Estimates for ideal, clean interfaces

| Crystal | Functional | Work of separation [J/m²] |
|---|---|---|
| Mn$_{5}$Ge$_{3}$ (10$\bar{1}$0)/ErMg (100) interface | surrogate r2SCAN+rVV10 | 2.7 |